Calculated results with some random noise added

monoclinic gallium sesquioxide, defect pair of Ge incorporated on the Ga sublattice and Ca incorporated on the Ga sublattice | approximate HSE06 | binding energy (positive if they attract) (Ca_Ga(-1) + Ge_Ga(+1) → Ca_Ga–Ge_Ga(0)): 0.65 eV
wurtzite GaN in P63mc, Zn on Ga's site next to interstitial Li | approximate HSE06 | binding energy (positive if they attract) (Zn_Ga(-1) + Li_i(+1) → Zn_Ga–Li_i(0)): 0.61 eV
wurtzite aluminium nitride in P6_3mc, defect pair of O incorporated on the N sublattice and Mg incorporated on the Al sublattice | approximate HSE06 | binding energy (positive if they attract) (Mg_Al(-1) + O_N(+1) → Mg_Al–O_N(0)): 0.53 eV
cubic Y2O3 in Ia-3, Ca on Y's site next to F on O's site | approximate HSE06 | binding energy (positive if they attract) (Fermi level at the conduction band's bottom): -0.53 eV
ZB gallium monoarsenide, defect pair of O incorporated on the As sublattice and antisite Ga on the As sublattice | approximate HSE06 | binding energy (positive if they attract) (Ga_As(-2) + O_As(+1) → Ga_As–O_As(-1)): 0.64 eV
zinc-blende GeSi, defect pair of a vacancy on the Ge sublattice and Sb incorporated on the Si sublattice, ordered alloy structure | approximate HSE06 (remark: Sb_Si–v_Ge(-2) can rearrange into a lower defect; Sb_Si–v_Ge can rearrange into a lower defect; v_Ge(-3) can rearrange into a lower defect) | binding energy (positive if they attract) (Fermi level at the conduction band's bottom): 2.09 eV
diamond (carbon), defect pair of a substitutional O dopant and a substitutional Mg dopant | approximate HSE06 | binding energy (positive if they attract) (Fermi level at the valence band's top): 4.13 eV
bixbyite In2O3 in Ia-3, Ti on In's site next to Zn on In's site | approximate HSE06 (remark: the host may rearrange around Ti_In–Zn_In(+2); the host may rearrange around Zn_In(+1)) | binding energy (positive if they attract) (Fermi level at the host's own trapped hole's level): 0.12 eV